The numbers that follow are not calculations or measurements: all are machine-learned estimates of what the specified method would give. Some random noise has been added.

Note that the ML-estimated r2SCAN+rVV10 impurity-modified work of separation for a film of Au(111) on TiO2-ended cubic perovskite-type SrTiO3(001) with an amount of O equivalent to 1/2 ML at the interface (remark: this method failed a lab check: a work of adhesion's change between two substrates) is 1.31 J/m2.
With exchange and correlation described by ML-estimated r2SCAN, the relaxed interfacial work of separation for the Ni(111)/HfO2(001) (baddeleyite structure) boundary decorated with 1.3e15 Mg atoms per square centimetre (remark: not checked against measurements) is about 0.9 J/m².
Here the relaxed interfacial work of separation for Au(001) bonded to ζ-Fe2N-type W2C(101) with 12.9 atoms of B per square nanometre in between (remark: not checked against measurements) is given by ML-estimated r2SCAN as 2.0 J/m².
Next is the Pd(111)/wurtzite-type ZnO(11-20) boundary decorated with 10.3 Cl atoms per square nanometre (remark: this method failed a lab check: a work of adhesion's change between two substrates), where ML-estimated r2SCAN+rVV10 puts the work of separation (relaxed separated slabs minus the joined interface, per unit area, with the impurity on its preferred side) at 0.5 J/m2.
Checked the ML-estimated r2SCAN+rVV10 separation energy per unit area (after relaxation, impurity kept on the side that minimizes the energy) for Al(111)/Ti-ended Mn5Si3-type Ti5Si3(0001) with 8.4e14 Ti atoms per square centimetre between film and substrate (remark: this method has passed no lab check, and failed one on pairs that react) and got 3.5 J/m².
[ML-estimated r2SCAN+rVV10] The relaxed adhesion energy (work per area to split the interface, minimized over which surface keeps the impurity) for an overlayer of Mg(0001) on YF3(010) (β-YF3 structure) with a sheet density of 1.3e15 Cl atoms per cm² at the buried interface (remark: this method failed a lab check: a work of adhesion's change between two substrates) is 0.64 J/m2.
When Re(0001) on Mo2N(001) (anti-anatase structure) with 7.8 atoms of Mg per square nanometre trapped beneath the film (remark: not checked against measurements) is treated with ML-estimated r2SCAN, the film-substrate work of separation (including relaxation, with the impurity remaining on the surface where it is more stable) is 1.92 J/m².
